Learned estimates of DFT results for real and hypothetical materials.

Task: estimate the ML-r²SCAN+rVV10 with HSE06 band edges result for TiAl(001) deposited on Dy₂O₃(110) (remark: this method failed a lab check; 4f levels left out).
Answer: electron injection barrier 0.94 eV